Estimates for ideal, clean interfaces

YB4(100) [P4/mbm] deposited on Ti9Se2(010) [Pbam] | surrogate r²SCAN+rVV10 | work of separation W_sep 2.05 J/m²
R-3m Y2C(0001) on Pnma Ni2Ge(001) | surrogate r²SCAN+rVV10 | work of separation W_sep 3.48 J/m²
Mo5Ge3(100) [I4/mcm] deposited on AlF3(01-12) [R-3c] | surrogate r²SCAN+rVV10 (remark: this method failed a lab check: work of separation) | work of separation W_sep 0.67 J/m²
La(001) on YTaO4(010) (M′-fergusonite structure) | surrogate r²SCAN+rVV10 (remark: this method failed a lab check: a work of adhesion's change between two substrates) | work of separation W_sep 1.2 J/m²
YB12(111) [Fm-3m] deposited on MoS2(0001) [P63/mmc] | surrogate r²SCAN+rVV10 (remark: this method failed a lab check: work of separation) | work of separation W_sep 0.67 J/m²
NbPd3(001) [I4/mmm] deposited on Pt2Si3(0001) [P63/mmc] | surrogate r²SCAN+rVV10 | work of separation W_sep 3.73 J/m²
ScRh3(100) [Pm-3m] deposited on Cu2ZnGeTe4(001) [I-4] | surrogate r²SCAN+rVV10 (remark: this method failed a lab check: work of separation) | work of separation W_sep 3.03 J/m²
Ir3Si(101) [I4/mcm] deposited on YIr2(111) [Fd-3m] | surrogate r²SCAN+rVV10 | work of separation W_sep 4.55 J/m²
AgCd2GaS4(010) [Pmn21] deposited on LaAsTe(101) [Pnma] | surrogate r²SCAN+rVV10 | work of separation W_sep 0.84 J/m²
I4/m Hf5Te4(110) on P-43m Cu3NbS4(100) | surrogate r²SCAN+rVV10 (remark: this method failed a lab check: work of separation) | work of separation W_sep 0.98 J/m²
Mg2V2O7(010) [P-1] deposited on MgBe2N2(0001) [P-3m1] | surrogate r²SCAN+rVV10 | work of separation W_sep 0.71 J/m²
YPt3(111) [Pm-3m] deposited on BN(0001) [P63/mmc] | surrogate r²SCAN+rVV10 (remark: this method failed a lab check: work of separation) | work of separation W_sep 0.53 J/m²
NbSe2(0001) [P63/mmc] deposited on PrB6(111) [Pm-3m] | surrogate r²SCAN+rVV10 | work of separation W_sep 0.82 J/m²
Pmmn RuB2(110) on I-42d MgGeP2(110) | surrogate r²SCAN+rVV10 (remark: this method failed a lab check: work of separation) | work of separation W_sep 2.12 J/m²
I-42m Cu2HgSiTe4(001) on P3121 Te(10-10) | surrogate r²SCAN+rVV10 | work of separation W_sep 0.41 J/m²
P-6m2 NbN(10-10) on Cmcm TaB(010) | surrogate r²SCAN+rVV10 | work of separation W_sep 4.08 J/m²